| formula | method | ΔG_seg at grain boundaries [eV] |
|---|---|---|
| aluminum containing dissolved cadmium at 650 kelvin | ML-r²SCAN | -0.4 |